Q: What does ML-r2SCAN meta-GGA give for AgF$_7$Na$_2$Pu (space group No. 160)?
A: The hole mass is 16.6 m_e.

Task: estimate the ML-r2SCAN+rVV10 with HSE06 band edges result for Br at the S position in S$_3$Sr (space group No. 41) (remark: further charges may be stable).
Answer: transition level above valence band (0/-1) 0.32 eV

Q: What does ML-HSE06 with spin–orbit coupling give for the Ge/GaAsP (P content 87.5%) heterojunction (substrate: GaAs(110)) (remark: this method failed a lab check)?
A: The hole barrier from the first layer into the second is 0.85 eV.

Task: estimate the ML-r2SCAN meta-GGA result for HfO$_2$ with a HfZn overlayer (remark: a learned potential made the glass; this method failed a lab check).
Answer: effective work function 3.59 eV

Task: estimate the ML-HSE06 hybrid DFT result for K2NiF4-type AlCaNdO$_4$ (space group No. 107).
Answer: energy of formation -3.29 eV/atom

Task: estimate the ML-r2SCAN+rVV10 result for amorphous Te-Sn-Ge-Se (27 at.% Sn, 22 at.% Ge and 13 at.% Se, balance Te) (remark: a learned potential made the glass).
Answer: density 5.66 g/cm³

Task: estimate the ML-r2SCAN meta-GGA result for CuRh$_2$ScZn$_2$ (space group No. 164).
Answer: plasma frequency 4.39 eV

Q: What does ML-r2SCAN meta-GGA give for the (10-1) facet of LiScY$_3$ (space group No. 11)?
A: The surface energy is 0.95 J/m2.

Q: What does ML-r2SCAN+rVV10 give for the (001) facet of MoO$_4$Rb (space group No. 88)?
A: The ionization energy is 7.08 eV.

Task: estimate the ML-r2SCAN+rVV10 with HSE06 band edges result for Cs$_2$PtC$_2$(10-10) [P-3m1] on CsGeI$_3$(11-20) [R3m].
Answer: valence offset (film less substrate) 1.31 eV

Task: estimate the ML-r2SCAN meta-GGA result for Au$_3$Ca$_2$In$_4$Si$_2$ (space group No. 65).
Answer: plasma frequency 4.99 eV

Q: What does ML-r2SCAN meta-GGA give for the interface between SrVO$_3$ and ZnTe(001)?
A: The interface energy is -0.17 J/m².